Predictions of a model fitted to DFT for real and hypothetical materials (not first-principles results):

Compound; Symmetry; System; Functional; Remark; Result
Zn2Fe3; #166; (02-21) surface plane; ML-PBEsol; -; workfunction 4.5 eV
ZrHgO3; #167; neutral vacancy on the O sublattice (V(O)), oxygen chemical potential at its upper limit; ML-r2SCAN; -; formation enthalpy 3.0 eV
In2Na2GeTe5; #46; I at the Te position (I(Te)); ML-HSE06; further charges may be stable; trap level Et − Ev (1-/0) 1.1 eV
NbTa2B5; #63; (131) surface plane; ML-r2SCAN; -; E_surf 2.4 J/m2